Estimated by a model fitted to DFT

1. copper germanide (001) [Pmmn] grown on LaPd$_3$(100) [Pm$\bar{3}$m]: ML-r²SCAN+rVV10 work of separation 2.9 J m⁻²
2. Pt(001) on LiGaO2(010) (β-NaFeO2 structure): ML-r²SCAN+rVV10 (remark: this method failed a lab check: a work of adhesion's change between two substrates) work of separation 1.7 J m⁻²
3. titanium disilicide (111) [Fddd] grown on TiIr$_3$(100) [Pm$\bar{3}$m]: ML-r²SCAN+rVV10 work of separation 5 J m⁻²
4. polonium(100) [Pm$\bar{3}$m] grown on silicon diselenide (010) [Ibam]: ML-r²SCAN+rVV10 (remark: this method failed a lab check: work of separation) work of separation 0.3 J m⁻²
5. LaRh(010) [Cmcm] grown on dicalcium germanide (001) [Pnma]: ML-r²SCAN+rVV10 (remark: this method failed a lab check: work of separation) work of separation 1.1 J m⁻²
6. cadmium(0001) [P6$_3$/mmc] grown on digallium pentatelluride (121) [I4/m]: ML-r²SCAN+rVV10 (remark: this method failed a lab check: work of separation) work of separation 0.6 J m⁻²
7. CoPt(001) [P4/mmm] grown on yttrium monoselenide (100) [Fm$\bar{3}$m]: ML-r²SCAN+rVV10 work of separation 2.3 J m⁻²
8. IrGe$_4$(0001) [P3$_1$21] grown on Co$_2$Al$_9$(101) [P2$_1$/c]: ML-r²SCAN+rVV10 work of separation 3.2 J m⁻²
9. sodium(110) coating on rhenium diboride (10$\bar{1}$0) (rhenium diboride structure): ML-r²SCAN+rVV10 (remark: this method has passed no lab check, and failed one on pairs that react) work of separation 2 J m⁻²
10. Fm-3m ThGe(100) on I41/amd TbVO4(110): ML-r²SCAN+rVV10 (remark: this method failed a lab check: work of separation) work of separation 1.3 J m⁻²
11. I4/mcm Zr2Ni(101) on Pnma FeB(110): ML-r²SCAN+rVV10 work of separation 4.3 J m⁻²
12. tin selenide (100) [Pnma] grown on beryllium oxide (0001)B [P6$_3$mc]: ML-r²SCAN+rVV10 work of separation 0.7 J m⁻²